Approximate values from a learned model for real and hypothetical materials.

Crystal & Theory & Remark & Barrier height for holes going from the first layer to the second layer [eV] \\
\hline
AlP₁₋ₓSbₓ (x = 0.125)/ZnTe interface on GaAs(001) & ML-HSE06 + spin-orbit coupling & this method failed a lab check & -0.78 \\
AlAs₁₋ₓSbₓ (x = 0.6875)/MgS₀.₈₇₅Se₀.₀₆₂₅Te₀.₀₆₂₅ interface on InP(001) & ML-HSE06 + spin-orbit coupling & this method failed a lab check & 2.07 \\
MgTe/InₓGa₁₋ₓSb (x = 0.9375) interface on CdTe(001) & ML-HSE06 + spin-orbit coupling & this method failed a lab check & -1.43 \\
In0.6875Ga0.3125As0.1875Sb0.8125/In0.125Ga0.875As0.5625Sb0.4375 on InP(001) & ML-HSE06 + spin-orbit coupling & this method failed a lab check & 0.55 \\
Ge/GaAs₁₋ₓPₓ (x = 0.3125) interface on Ge(001) & ML-HSE06 + spin-orbit coupling & this method failed a lab check & 0.61 \\
ZnₓCd₁₋ₓSe (x = 0.1875)/GaAs interface on GaAs(001) & ML-HSE06 + spin-orbit coupling & this method failed a lab check & -0.64 \\
Al0.1875Ga0.8125Sb/MgS0.3125Se0.1875Te0.5 on ZnTe(001) & ML-HSE06 + spin-orbit coupling & this method failed a lab check & 1.71 \\
CdₓMg₁₋ₓS (x = 0.0625)/AlAs₁₋ₓSbₓ (x = 0.4375) interface on GaAs(110) & ML-HSE06 + spin-orbit coupling & this method failed a lab check & -2.49 \\